Rough figures, taken from calculations and perturbed at random

formula & symmetry & system & functional & remark & result \\
\hline
HfSiO4 & I41/amd & N_O substitution paired with a Ti atom occupying a Hf site & approximate HSE06 & N_O–Ti_Hf(+4) may not be converged; the host may rearrange around N_O–Ti_Hf(+4) & binding energy (positive if they attract) (N_O(+4) + Ti_Hf(0) → N_O–Ti_Hf(+4)) 0.62 eV \\
bulk 2H-WSe2 & - & substitutional Mo on the W sublattice paired with P in place of one Se atom & approximate HSE06 & - & binding energy (positive if they attract) (Mo_W(0) + P_Se(0) → Mo_W–P_Se(0)) -0.2 eV \\
wurtzite GaN & - & S on N's site next to Sn on Ga's site & approximate HSE06 & - & binding energy (positive if they attract) (Fermi level at mid-gap) -0.83 eV \\
beta-Ga2O3 & C2/m & Mg on the Ga sublattice and Al at a site normally held by Ga on neighbouring sites & approximate HSE06 & - & binding energy (positive if they attract) (Al_Ga(0) + Mg_Ga(0) → Al_Ga–Mg_Ga(0)) 0.47 eV \\
wurtzite AlN & - & Be on Al's site next to Zr on Al's site & approximate HSE06 & - & binding energy with pair and constituents neutral 4.21 eV \\
zinc-blende GaAs & F-43m & Ga on As's site next to In on Ga's site & approximate HSE06 & - & binding energy of the complex formed via Ga_As(-1) + In_Ga(0) → Ga_As–In_Ga(-1) -0.01 eV \\
crystalline InGaZnO4, with Ga and Zn ordered in rows & - & N_O-V_Zn pair & approximate HSE06 & N_O–v_Zn(+3) can rearrange into a lower defect; the host may rearrange around N_O–v_Zn(+3); N_O–v_Zn can rearrange into a lower defect; N_O(+4) may not be converged & binding energy associated with N_O(+4) + v_Zn(-1) → N_O–v_Zn(+3) 5.28 eV \\
cubic BN & - & S on N's site next to Si on B's site & approximate HSE06 & - & neutral binding energy 0.22 eV \\
Hf0.5Zr0.5O2 in hafnia's polar orthorhombic form, with Hf and Zr in alternate (001) planes & - & 1NN complex of one Mg atom in place of a host Hf atom with a single La atom replacing Zr & approximate HSE06 & the host may rearrange around La_Zr–Mg_Hf(+2); the host may rearrange around La_Zr(+1); the host may rearrange around Mg_Hf(+1); a lower state of Mg_Hf(+1) may be missing & binding energy (positive if they attract) (La_Zr(+1) + Mg_Hf(+1) → La_Zr–Mg_Hf(+2)) 1.24 eV \\
C & Fd-3m & N on C's site next to P on C's site & approximate HSE06 & - & binding energy (positive if they attract) (between neutral defects) 2.39 eV \\
α-Al2O3 & R-3c & substitutional C on the Al site as a nearest neighbour of substitutional Zr on the Al site & approximate HSE06 & C_Al–Zr_Al(0) has rearranged away from the named sites & defect-pair binding energy for C_Al(-1) + Zr_Al(+1) → C_Al–Zr_Al(0) 2.59 eV \\
polar orthorhombic HfO2 & - & nearest-neighbor pair of yttrium in place of one hafnium atom and substitutional carbon on the oxygen sublattice & approximate HSE06 & - & pair binding energy (C_O(+1) + Y_Hf(-1) → C_O–Y_Hf(0)) 0.25 eV \\
low quartz (SiO2) & - & complex of C on the Si site and a H atom at an interstitial site & approximate HSE06 & - & defect-pair binding energy for C_Si(0) + H_i(-1) → C_Si–H_i(-1) 1.66 eV \\
cuprite Cu2O & - & complex of N in place of one O atom and Na in place of one Cu atom & approximate HSE06 & - & binding energy (positive if they attract) (between neutral defects) -0.3 eV \\
diamond-cubic Ge & - & single Si atom replacing Ge as a nearest neighbour of a vacant Ge site & approximate HSE06 & - & energy lowering upon pairing, Si_Ge(0) + v_Ge(-3) → Si_Ge–v_Ge(-3) -0.15 eV \\
zinc-blende InP & - & nearest-neighbor pair of a Si_In substitution and substitutional silicon on the indium sublattice & approximate HSE06 & - & energy lowering upon pairing, Si_In(+1) + Si_In(+1) → Si_In–Si_In(+2) -0.4 eV \\
4H-SiC & - & P_Si substitutional defect paired with an extra C atom between lattice sites at nearest-neighbour distance & approximate HSE06 & - & binding energy (positive if they attract) (P_Si(+1) + C_i(-1) → P_Si–C_i(0)) 1.46 eV \\
monoclinic ZrO2 & - & La_Zr-Y_Zr pair & approximate HSE06 & - & binding energy for La_Zr(0) + Y_Zr(0) → La_Zr–Y_Zr(0) 0.74 eV \\
bixbyite Y2O3 & - & germanium on the yttrium site next to hafnium on the yttrium site & approximate HSE06 & - & binding energy (positive if they attract) (Fermi level at mid-gap) -0.22 eV \\
anatase TiO2 & - & first-neighbour pair formed by the Y-on-Ti substitution and the Nb-on-Ti substitution & approximate HSE06 & - & Fermi-level-dependent binding energy at the conduction band's bottom 0.45 eV \\
zincite (ZnO) & - & Ag at a Zn site next to F at an O site & approximate HSE06 & - & neutral-state association energy 1.64 eV \\
zinc-blende ZnS & - & Cl at a site normally held by S immediately neighbouring the V_Zn defect & approximate HSE06 & - & pair binding energy (Cl_S(+1) + v_Zn(-2) → Cl_S–v_Zn(-1)) 1.95 eV \\
alpha-quartz GeO2 & P3121 & complex of a N atom occupying an O site and Si at a Ge site & approximate HSE06 & - & neutral-state association energy 0.02 eV \\
orthorhombic Si2N2O & - & single Al atom replacing Si adjacent to a single Al atom replacing Si & approximate HSE06 & - & binding energy (positive if they attract) (Al_Si(-1) + Al_Si(0) → Al_Si–Al_Si(-1)) 0.51 eV \\
β-Si3N4 & - & C_N substitution next to Ge on the Si site & approximate HSE06 & - & complex binding energy, C_N(+1) + Ge_Si(0) → C_N–Ge_Si(+1) 0.34 eV \\
bixbyite In2O3 & - & Zr_In substitutional defect adjacent to Zr at a site normally held by In & approximate HSE06 & - & neutral complex dissociation energy -0.44 eV \\
rutile SnO2 & - & nearest-neighbor pair of antimony at a tin site and fluorine in place of one oxygen atom & approximate HSE06 & - & complex binding energy with E_F at mid-gap -0.72 eV \\
rock-salt MgO & - & nearest-neighbour configuration of substitutional Na on the Mg site and B at a site normally held by Mg & approximate HSE06 & - & binding energy of the -2 complex -0.1 eV \\
rhombohedral LaAlO3 & - & Mg on Al's site next to a vacancy of La & approximate HSE06 & - & stabilization energy of the pair in Mg_Al(-1) + v_La(-2) → Mg_Al–v_La(-3) -0.25 eV \\